FeEr2Si6 [Cmmm, no. 65] by ML-r2SCAN => longitudinal sound velocity 5.97 km/s
GaCu3O3 [P6_3/mmc, no. 194] by ML-r2SCAN => volume magnetization μ0M 0.010 T
C5H3ClAgNS [P2_1/c, no. 14] by ML-r2SCAN+rVV10 shifted to the HSE06 gap => n(589 nm) 2.07
Sc2Cr2La2CaO12 [C2, no. 5] by ML-r2SCAN+U => C11 239 GPa
Ca6ZrGaNi41Ge12 [Amm2] by ML-r2SCAN => optical absorption per unit volume of a small spherical particle in water between 400 and 700 nm 20.5 μm²/μm³
Hf2CaO5 [Pbam, no. 55], absolute temperature 300 K by ML-r2SCAN => frequency ω at which the normalized cumulative κL reaches 90% 281 cm⁻¹
Cs2SnCl6 [P21/c], (011) surface, from the bulk band edges by ML-HSE06 => CBM depth below vacuum 3.85 eV
AgKI2 [P-42_1m, no. 113] by ML-HSE06 => electronic contribution to the polarizability 16.1 Å³ per formula unit